Surrogate-model predictions

Formula; Symmetry; System; Method; Remark; Result
fluorite CeO2; -; C_O–Ba_Ce pair; estimated HSE06 hybrid DFT; shallow levels aren't counted; (2+/0) level relative to the valence band maximum 2.58 eV
anatase TiO2; -; v_O–Re_Ti pair; ML-HSE06 hybrid DFT; shallow levels aren't counted; (2+/+) level relative to the valence band maximum 3.59 eV
HfO2; Pca21; Li on Hf's site next to interstitial Li; surrogate HSE06 hybrid DFT; shallow levels aren't counted; (0/2−) level relative to the valence band maximum 1.42 eV
cubic In2O3; -; Si_O–Hf_In pair; ML-estimated HSE06 hybrid DFT; shallow levels aren't counted; (3+/+) level relative to the valence band maximum 1.75 eV